# ML estimates (not simulated directly)

When trigonal InBiS2 in P3m1, trigonal is calculated with ML-r2SCAN + SOC, the valence spin splitting coefficient α is 0.5348 eV Å.